Estimates, from a fitted model

Columns: ML-estimated polycrystalline bulk modulus [GPa]; ML-estimated Young modulus [gigapascals]
Nb2Ga2C = 166, 230
TlNbO4 = 156, 120
Eu2S3 = 81, 80
MgSnP2 = 63, 74
BaFe2Te4 = 24.0, 33
Pd0.88Te2Au0.12 = 62, 72
Rb2CS3 = 14.4, 15
Cd3Te2S3O16 = 44.4, 59
ZnOs2Se5 = 79, 90
cerium monocarbide = 88, 100
Sr2CaCu2(BiS4)2 = 51, 68
Er2Ti4As6Si = 109, 170
RbCrO2 = 129, 170
Ca8As4Bi2S2Te3 = 43.7, 64
FeRhSb = 135, 120
PrTeBiSeO = 53, 66